Machine-learning estimates, not calculations

P4/mbm V3B2(110) on P6/mmm CoSn(20-21)
functional: ML-estimated r2SCAN+rVV10
work of separation: 4.3 J/m^2

L12 Ni3Si(100)/MoSi2-type TaNi2(001)
functional: ML-estimated r2SCAN+rVV10
work of separation: 4.71 J/m^2

hexagonal MgTe(10-10)/TiO2(101) (P4_2/mnm)
functional: ML-estimated r2SCAN+rVV10
work of separation: 0.65 J/m^2

hexagonal NiSb(0001)/tetragonal YPO4(100)
functional: ML-estimated r2SCAN+rVV10
remark: this method failed a lab check: work of separation
work of separation: 1.09 J/m^2

Pm-3m Sr3SnO(100) on R-3c IrF3(10-14)
functional: ML-estimated r2SCAN+rVV10
remark: this method failed a lab check: work of separation
work of separation: 3.64 J/m^2

β-Ta2N(10-10)/fcc Co(110)
functional: ML-estimated r2SCAN+rVV10
work of separation: 3.93 J/m^2

tetragonal ZrSiS(001)/tetragonal Ta2B(001)
functional: ML-estimated r2SCAN+rVV10
work of separation: 3.01 J/m^2

orthorhombic CaTi2O4(010)/B2 YAg(111)
functional: ML-estimated r2SCAN+rVV10
work of separation: 2.16 J/m^2

zircon-type NbBO4(110)/orthorhombic KCuO2(010)
functional: ML-estimated r2SCAN+rVV10
work of separation: 0.27 J/m^2

La(001) on NiSi2(111) (fluorite structure)
functional: ML-estimated r2SCAN+rVV10
remark: this method has passed no lab check, and failed one on pairs that react
work of separation: 2.95 J/m^2

AlB2-type YSi2(10-11)/hexagonal HfB2(10-11)
functional: ML-estimated r2SCAN+rVV10
work of separation: 2.38 J/m^2

hexagonal MgB2(10-11)/tetragonal Mo3B2(201)
functional: ML-estimated r2SCAN+rVV10
work of separation: 4.22 J/m^2